These calculated values have been blurred a little, so none is exact.

The activation energy of diffusion obtained with approximate r2SCAN for vacancy-assisted diffusion of substitutional Ag on Al sites in Al (Fm-3m, fcc) is 0.82 eV.
This section concerns the interface of PbSnO3 with LaLuO3 grown on PbSnO3(001), whose hole barrier from the first layer into the second in approximate dielectric-dependent hybrid with spin–orbit coupling is 0.03 eV.
At the approximate r2SCAN level, the top of the highest hop in which the guest moves for vacancy-assisted diffusion of substitutional B on Si sites in CoSi2 (Fm-3m, fluorite-type) is about 0.94 eV.
Estimated upper bound on the migration barrier (in all three dimensions) for diffusion of interstitial In in YOF (R-3m, rhombohedral, +3 charge state) (remark: r2SCAN's barrier changed by +0.36 eV from the smaller supercell to the larger, so it may not be converged in the cell's size; In r2SCAN the search met a form with two or more host atoms on other elements' sites, 3.2 eV under the path's top; The lowest form's or the saddle's largest moves, in the smaller cell and then in HSE06, add up to over 0.8 Å, so HSE06's value is less sure) (approximate r2SCAN): 4.0 eV.
For reference, the approximate HSE06 metastable transition level above valence band (-2/-3) for La on Hf's site next to a vacancy of O in HfO2 (Pca21) is about 5.1 eV.
Approximate r2SCAN puts the unrelaxed work of separation for crystalline V3TiN4 on amorphous ZrO2 with 4.5 O/nm² between them (remark: a learned potential made the glass) at 4.4 J/m².
For the O_P-V_In associate in zincblende InP (F-43m) (remark: O_P–v_In can rearrange into a lower defect), we find the approximate r2SCAN transition level above valence band (-1/-2) to be 0.8 eV.
For the unrelaxed work of separation of a Pt3Al gate electrode on a-HfO2 (remark: a learned potential made the glass), approximate r2SCAN yields 1.91 J/m².
With approximate r2SCAN (VASP, on a learned potential's structure, coarse mesh), the segregation energy per defect for the C-doped Rh Σ5(210) GB (interstitial site 1) is about -0.46 eV.
The approximate r2SCAN with HSE06 band edges functional places the electron barrier for the Er3Si5/Si(111) interface, with segregated Sr (remark: this method failed its lab check; 4f levels left out) at 0.34 eV.
For reference, the approximate r2SCAN+rVV10 with HSE06 band edges conduction offset (film less substrate) for F-43m TaRuSb(110) on F-43m CdSe(110) is about 1.08 eV.
At the approximate r2SCAN level, the segregation energy (from the interior of InP) for Te in place of As or P at the interface of In0.5Al0.5As on InP(001) (0.72×10¹⁴ per cm²) is 0.0 eV.
The approximate r2SCAN+rVV10 with HSE06 band edges number for the hole barrier from the lower sheet into the upper of Bi2Te2S on SnS2 (remark: this method failed a lab check: barrier for holes) is -1.43 eV.
